Estimates for ideal, clean interfaces

Formula & Functional & Remark & Interfacial work of separation [J m⁻²] \\
\hline
trigonal La$_2$O$_2$S(0001) with a pyrochlore Bi$_2$Ru$_2$O$_7$(111) overlayer & ML-predicted r²SCAN+rVV10 & this method failed a lab check: work of separation & 1.03 \\
cubic RuSi(110) with a trigonal B$_2$O$_3$(01$\bar{1}$1) overlayer & ML-predicted r²SCAN+rVV10 & - & 0.31 \\
cubic Nb$_3$Ge(100) with a cubic Ir(100) overlayer & ML-predicted r²SCAN+rVV10 & - & 5.25 \\
P6/mmm YB2(10-11) on Fm-3m Cu(100) & ML-predicted r²SCAN+rVV10 & - & 2.72 \\
P63/mmc BaAgP(10-10) on P3121 Te(10-10) & ML-predicted r²SCAN+rVV10 & - & 0.75 \\
tetragonal Bi$_2$O$_2$Te(101) with a rhombohedral CuGaO$_2$(11$\bar{2}$0) overlayer & ML-predicted r²SCAN+rVV10 & - & 0.83 \\
interface between Sr(001) and NbB(111) & ML-predicted r²SCAN+rVV10 & this method has passed no lab check, and failed one on pairs that react & 1.75 \\
tetragonal NbP(103) with a cementite-type Cr$_3$C(001) overlayer & ML-predicted r²SCAN+rVV10 & - & 4.79 \\
hexagonal Pt$_2$Ge(10$\bar{1}$1) with a tetragonal Ti$_5$Si$_4$(101) overlayer & ML-predicted r²SCAN+rVV10 & - & 4.11 \\
P63/mmc C(0001) on Fm-3m TaC(100) & ML-predicted r²SCAN+rVV10 & - & 0.61 \\
orthorhombic HfSi(001) with an orthorhombic Zr$_2$Se(110) overlayer & ML-predicted r²SCAN+rVV10 & - & 2.89 \\
P63mc ZnO(0001)B on P3121 BaZnO2(10-10) & ML-predicted r²SCAN+rVV10 & - & 2.23 \\